Learned estimates of DFT results for real and hypothetical materials (not simulated directly):

Task: estimate the ML-r2SCAN+rVV10 with HSE06 band edges result for cadmium(0001)/baddeleyite-structured zirconia(001).
Answer: barrier height ΦBn 0.91 eV

Task: estimate the ML-r2SCAN+rVV10 with HSE06 band edges result for nickel(111)/sodium chloride (001).
Answer: barrier height ΦBn 2.73 eV

Task: estimate the ML-r2SCAN+rVV10 with HSE06 band edges result for antimony(0001)/rutile-structured titanium dioxide (101).
Answer: barrier height ΦBn 0.53 eV

Task: estimate the ML-r2SCAN+rVV10 with HSE06 band edges result for gold(111)/rutile-structured germanium dioxide (100).
Answer: barrier height ΦBn -0.11 eV